Properties predicted by machine learning for possibly hypothetical materials (not calculations):

[ML-r2SCAN+rVV10 with HSE06 band edges] loellingite FeAs2 (101) covered by tetragonal Ca2ZnN2 (001), lattice match 3: conduction band offset Ec(film) − Ec(substrate) = 0.26 eV
[ML-r2SCAN+rVV10 with HSE06 band edges] cubic InAs (110) covered by trigonal La2O2Se (0001): conduction band offset Ec(film) − Ec(substrate) = 2.10 eV